Surrogate-model predictions

compound, theory, remark, result
SrGa4 (112) (I4/mmm) deposited on Sr3Ti2O7 (001) (I4/mmm), ML-predicted r2SCAN+rVV10, this method failed a lab check: work of separation, separation work 0.7 J/m2
Tb (0001) (P63/mmc) deposited on Rb2O (111) (Fm-3m), ML-predicted r2SCAN+rVV10, this method failed a lab check: work of separation, separation work 0.87 J/m2
ZnSe (110) (F-43m) deposited on BeS (110) (F-43m), ML-predicted r2SCAN+rVV10, -, separation work 0.18 J/m2
W (100) (Im-3m) deposited on Hf (10-10) (P63/mmc), ML-predicted r2SCAN+rVV10, -, separation work 5.6 J/m2
FePd (001) (P4/mmm) deposited on CuBS2 (110) (I-42d), ML-predicted r2SCAN+rVV10, this method failed a lab check: work of separation, separation work 2.25 J/m2
Ni2In3 (10-10) (P-3m1) deposited on Hf3AlN (021) (Cmcm), ML-predicted r2SCAN+rVV10, -, separation work 3.35 J/m2
Ce (001)/litharge-structured PbO (001) interface, ML-predicted r2SCAN+rVV10, this method failed a lab check: a work of adhesion's change between two substrates, ideal work of separation (W_sep) 0.69 J/m2
Nb3Sn (110) (Pm-3n) deposited on Lu2WO6 (001) (P2/c), ML-predicted r2SCAN+rVV10, this method failed a lab check: work of separation, separation work 3.22 J/m2
AlF3 (01-12) (R-3c) deposited on MgSb2O6 (101) (P42/mnm), ML-predicted r2SCAN+rVV10, -, separation work 1.68 J/m2
Ti (0001) (P63/mmc) deposited on NbIr3 (100) (Pm-3m), ML-predicted r2SCAN+rVV10, -, separation work 6.68 J/m2
WC (10-11) (P-6m2) deposited on Cu2HgSiSe4 (010) (Pmn21), ML-predicted r2SCAN+rVV10, this method failed a lab check: work of separation, separation work 1.84 J/m2
TiN (100) (Fm-3m) deposited on CoAl (100) (Pm-3m), ML-predicted r2SCAN+rVV10, -, separation work 3.4 J/m2
I41md TaAs(101) on Pnma IrGe(001), ML-predicted r2SCAN+rVV10, -, separation work 2.69 J/m2
YPd3 (100) (Pm-3m) deposited on ZrB2 (10-11) (P6/mmm), ML-predicted r2SCAN+rVV10, -, separation work 3.7 J/m2
LaNbO4 (22-1) (C2/c) deposited on TlInSe2 (100) (I4/mcm), ML-predicted r2SCAN+rVV10, -, separation work 0.75 J/m2
Ti3AlC (100) (Pm-3m) deposited on TaN (11-20) (P-62m), ML-predicted r2SCAN+rVV10, -, separation work 3.95 J/m2